Output of a DFT surrogate (not calculations):

ML-r2SCAN+U run on KMnH2BP2O9 (P21/c) finished: hole mass = 24.0 m_e